Surrogate-model predictions for known or invented materials (not simulated directly):

ML-r²SCAN+rVV10 predicts that monolayer α-In2Se3 (tetrahedral In down) on In(101) has a work of separation without relaxation of 0.3 J/m2. ML-r²SCAN+rVV10 predicts that Sb2Te3 monolayer on a Ta(110) electrode has a work of separation without relaxation of 4.0 J/m2. ML-r²SCAN+rVV10 gives phosphorene monolayer on a TiSe2 electrode a work of separation without relaxation of 0.3 J/m2. ML-r²SCAN+rVV10 gives MoSi2N4 monolayer on a HfSiS electrode a work of separation without relaxation of 0.3 J/m2.